Estimates from a network trained on simulations for real and hypothetical materials.

Q: What does ML-HSE06+SOC give for the junction between In0.6875Al0.3125As and Al0.875Ga0.125As0.8125P0.1875 on a (001) GaSb substrate (remark: this method failed a lab check)?
A: The hole barrier from the first layer into the second is 0.06 eV.